# Properties predicted by machine learning for possibly hypothetical materials (not first-principles results)

ML-HSE06 hybrid DFT predicts that Nb7AsGe8O32 (space group I-42m) has an estimated energy band gap of 2.26 eV.

ML-HSE06 hybrid DFT gives Cs2Bi4IF19 (space group Pba2) an estimated energy band gap of 4.63 eV.

ML-HSE06 hybrid DFT predicts that SrGe2O5 (space group P4_3) has an estimated energy band gap of 4.45 eV.

ML-HSE06 hybrid DFT predicts that Ag2MnSnTe4 (space group I-42m) has an estimated energy band gap of 0.85 eV.

ML-G0W0 with spin-orbit coupling predicts that Na3BiSc2Te6 (space group P-1) has an estimated energy band gap of 1.96 eV.

ML-HSE06 hybrid DFT gives Rb3UTl6S19 (space group P-1) an estimated energy band gap of 1.89 eV.

ML-DD-r2SCANH with spin-orbit coupling gives Mg2ZnO3 (space group Cc) an estimated energy band gap of 5.87 eV.

ML-HSE06 hybrid DFT predicts that Ca3B7O13S (space group I4mm) has an estimated energy band gap of 2.76 eV.

ML-HSE06 hybrid DFT gives PbZn4SiTeO10 (space group Pnma) an estimated energy band gap of 4.16 eV.

ML-HSE06 hybrid DFT gives BiSbO3 (space group C2/m) an estimated energy band gap of 2.67 eV.

ML-HSE06 hybrid DFT gives BaSc2O(BO3)2 (space group Pbcn) an estimated energy band gap of 6.08 eV.

ML-HSE06 hybrid DFT gives ordered Ba0.5Ca0.5Te (space group P-3m1) an estimated energy band gap of 2.10 eV.